README: all listed values are machine-learned estimates of what the stated method would give and should not be cited as calculations or measurements. Some random noise has been added.

With exchange and correlation described by ML-r2SCAN, the segregation energy (final minus initial energy as the dopant leaves the semiconductor interior for the best interface site) for substitutional Sb at the buried interface of PdTe (relaxed from COD 1538227)-covered SiGe(001) (remark: an idealized interface) is about -1.2 eV.
We report the ML-HSE06 binding energy (energy released when two neutral defects form a neutral pair) for the nearest-neighbour configuration of B substituting for Si and the Fe_i defect in SiGe as 1.1 eV.
At the ML-r2SCAN level, the segregation energy (best interface site versus semiconductor bulk, negative values favour pile-up) for Ga substituting for Si at the interface of Si(110) with an overlayer of PtGe2 (remark: an idealized interface) is about -0.8 eV.
The pairing energy (isolated neutral defects minus neutral pair, positive if bound) for the first-neighbour pair formed by a single Mg atom replacing Ga and Te at a site normally held by As in InGaAs2, according to ML-HSE06, is 2.0 eV.
Applied to the interface between Al(001) and rock salt-type HfC(110) containing an amount of C equivalent to 2/3 ML (remark: not checked against measurements), ML-r2SCAN gives the relaxed work of separation (impurity left on the energetically preferred surface) as 1.8 J/m².
Applied to SnO2(110) (rutile structure) covered first with 7.0 atoms of S per square nanometre and then with Au(111) (remark: this method failed a lab check: a work of adhesion's change between two substrates), ML-r2SCAN+rVV10 gives the impurity-modified work of separation as 0.5 J/m2.
Next is the Ru(0001)-on-MgO(001) (rock salt structure) interface carrying 2.3 N atoms per square nanometre (remark: this method failed a lab check: a work of adhesion's change between two substrates), where ML-r2SCAN+rVV10 puts the interfacial work of separation (both surfaces relaxed, impurity retained by the one that binds it more strongly) at 0.81 J/m2.
For the pair binding energy (energy of the isolated neutral defects minus that of the neutral pair) of the 1NN complex of interstitial Au with one Bi atom in place of a host O atom in zircon, ZrSiO4, ML-HSE06 yields 1.4 eV.
At the ML-HSE06 level, the defect-defect binding energy for a complex of a single Li atom replacing La and a single Nb interstitial at nearest-neighbour separation in hexagonal La2O3 (remark: all defects neutral) is about 5.97 eV.
For one W atom in an interstitial position directly beside one Cr atom in an interstitial position in germanium (remark: all defects neutral), the defect-pair binding energy at the ML-HSE06 level of theory is about 2.00 eV.
Result for the nearest-neighbour configuration of substitutional S on the O site and one Ru atom in place of a host Al atom in Al2O3 (R-3c), ML-HSE06 level, defect-pair binding energy (all species neutral, positive for attraction): 1.5 eV.
Property: pair dissociation energy (energy needed to split the neutral pair into isolated neutral defects); system: interstitial Ag next to Cl on the O sublattice in litharge-type SnO; ML-HSE06 value: about 0.1 eV.
